orthorhombic Y2In3 (Fdd2, orthorhombic)
functional: ML-r2SCAN
shear modulus: 33.0 GPa